These calculated values have been blurred a little, so none is exact

A-type La2O3, N_O-Si_La complex | approximate HSE06 | energy of the 0/-2 transition above the valence band top: 4.57 eV